Estimates for ideal, clean interfaces

Fm-3m Xe(111) on F-43m TmNiSb(110) | surrogate r2SCAN+rVV10 | work per unit area to separate the interface into two free surfaces: 0.3 J m-2
orthorhombic ZrGe2(010) covered by orthorhombic Y3Ge4(001) | surrogate r2SCAN+rVV10 | work per unit area to separate the interface into two free surfaces: 2.13 J m-2
hexagonal PdTe(10-10) covered by tetragonal HfH2(101) | surrogate r2SCAN+rVV10 | work per unit area to separate the interface into two free surfaces: 1.53 J m-2
monoclinic TaTe2(20-1) covered by cubic TaC(100) | surrogate r2SCAN+rVV10 | work per unit area to separate the interface into two free surfaces: 0.99 J m-2
trigonal Ti3O(0001) covered by cubic LuS(100) | surrogate r2SCAN+rVV10 | work per unit area to separate the interface into two free surfaces: 2.33 J m-2
cubic ScS(100) covered by trigonal HfTe2(0001) | surrogate r2SCAN+rVV10 | work per unit area to separate the interface into two free surfaces: 0.58 J m-2
tetragonal CuBSe2(110) covered by cubic Pb(111) | surrogate r2SCAN+rVV10 (remark: this method failed a lab check: work of separation) | work per unit area to separate the interface into two free surfaces: 0.42 J m-2
cubic ThO2(111) covered by tetragonal Pt2Si(112) | surrogate r2SCAN+rVV10 (remark: this method failed a lab check: work of separation) | work per unit area to separate the interface into two free surfaces: 1.01 J m-2
rhombohedral MgTiO3(01-12) covered by orthorhombic MoGe2(101) | surrogate r2SCAN+rVV10 (remark: this method failed a lab check: work of separation) | work per unit area to separate the interface into two free surfaces: 1.16 J m-2
Im-3m Cs(110) on F-43m BN(100) | surrogate r2SCAN+rVV10 (remark: this method failed a lab check: work of separation) | work per unit area to separate the interface into two free surfaces: 1.84 J m-2
tetragonal NiF2(110) covered by cubic Rh(110) | surrogate r2SCAN+rVV10 (remark: this method failed a lab check: work of separation) | work per unit area to separate the interface into two free surfaces: 0.93 J m-2
tetragonal Ga2AsP(112) [zincblende (110)] covered by cubic HfRu(110) | surrogate r2SCAN+rVV10 (remark: this method failed a lab check: work of separation) | work per unit area to separate the interface into two free surfaces: 2.72 J m-2
cubic MgO(100) covered by orthorhombic BaPbO3(100) | surrogate r2SCAN+rVV10 | work per unit area to separate the interface into two free surfaces: 0.87 J m-2
cubic FeNi3(100) covered by cubic Na(100) | surrogate r2SCAN+rVV10 | work per unit area to separate the interface into two free surfaces: 1.48 J m-2
orthorhombic BaCu2S2(100) covered by cubic Fe(110) | surrogate r2SCAN+rVV10 (remark: this method failed a lab check: work of separation) | work per unit area to separate the interface into two free surfaces: 2.37 J m-2
hexagonal BaAgSb(0001) covered by tetragonal TiAl3(112) | surrogate r2SCAN+rVV10 (remark: this method failed a lab check: work of separation) | work per unit area to separate the interface into two free surfaces: 0.64 J m-2
trigonal GaPO4(0001) covered by hexagonal Re(0001) | surrogate r2SCAN+rVV10 (remark: this method failed a lab check: work of separation) | work per unit area to separate the interface into two free surfaces: 2.38 J m-2
trigonal La2O3(0001) covered by hexagonal Sc5Ge3(0001) | surrogate r2SCAN+rVV10 (remark: this method failed a lab check: work of separation) | work per unit area to separate the interface into two free surfaces: 1.54 J m-2
tetragonal TiAl(001) covered by cubic HfN(100) | surrogate r2SCAN+rVV10 | work per unit area to separate the interface into two free surfaces: 3.32 J m-2
Pm-3m LaCd(110) on Pnnm CaBr2(110) | surrogate r2SCAN+rVV10 (remark: this method failed a lab check: work of separation) | work per unit area to separate the interface into two free surfaces: 0.48 J m-2
cubic Ta(100) covered by rhombohedral HgIn(10-14) | surrogate r2SCAN+rVV10 | work per unit area to separate the interface into two free surfaces: 2.75 J m-2
Ir(001)/NiSi(011) interface | surrogate r2SCAN+rVV10 (remark: this method has passed no lab check, and failed one on pairs that react) | reversible work per unit area to separate the interface into two free surfaces: 4.81 J m-2
hexagonal YCu5(10-10) covered by cubic ThN(100) | surrogate r2SCAN+rVV10 | work per unit area to separate the interface into two free surfaces: 2.19 J m-2
tetragonal Y2BiO2(001) covered by orthorhombic IrSi(011) | surrogate r2SCAN+rVV10 | work per unit area to separate the interface into two free surfaces: 2.83 J m-2